| compound | symmetry | functional | bulk modulus B [GPa] |
|---|---|---|---|
| LiPt$_{6}$Zn$_{2}$ | P4$_{2}$/mnm, no. 136 | ML-r²SCAN | 207 |